Surrogate-model predictions.

[ML-r2SCAN+rVV10 and r2SCAN] Ag2GeSe2O (Cmc21, no. 36): longitudinal piezoelectric g constant maximised over direction = 98 mV m/N
[ML-r2SCAN] Mg2HgP2 (P3m1): longitudinal piezoelectric g constant maximised over direction = 67 mV m/N